TiC(100)/single-layer HfS2 by ML-r²SCAN+rVV10 → work of separation without relaxation 0.5 J m⁻²
monolayer MoSSe (Se side down) on Tl(10-10) by ML-r²SCAN+rVV10 → work of separation without relaxation 0.4 J m⁻²
As(01-12)/single-layer ZrS3 by ML-r²SCAN+rVV10 → work of separation without relaxation 0.3 J m⁻²
HfSiS/single-layer MoTe2 by ML-r²SCAN+rVV10 → work of separation without relaxation 0.3 J m⁻²